Formula; Space group; Theory; Remark; Estimated least direct gap [eV]
Se31H41BrCuN5O; P1; ML-r2SCAN+rVV10; -; 0.91
CoGaCrO₄; P4₁22, #91; ML-r2SCAN+U; -; 2.88
BaSn2Te3; Immm; ML-HSE06 hybrid DFT; -; 1.24
Pr₂Sc₉TlOsO₁₈; P1̄, #2; ML-r2SCAN meta-GGA; 4f levels left out; 1.09
Na₂Sm₆Sn₂Se₇S₇; P1̄, #2; ML-r2SCAN meta-GGA; 4f levels left out; 1.86
Sr₂TiZrS₆; P2₁/c, #14; ML-HSE06 hybrid DFT; -; 1.45
Fr₂RbInF₆; Fm3̄m, #225; ML-r2SCAN meta-GGA; -; 6.31
Na2Re2MnO6; C2/m; ML-r2SCAN+U; -; 1.55
La₂Ni₃Hg₆Te₄O₂₀; P1̄, #2; ML-HSE06 hybrid DFT; -; 2.56
CrAmSbO₆; P1̄, #2; ML-r2SCAN+U; -; 0.42
K2MgU2S6; C2/m; ML-HSE06 hybrid DFT; -; 2.20
La₂N₃H₃; C2/m, #12; ML-HSE06 hybrid DFT; -; 2.90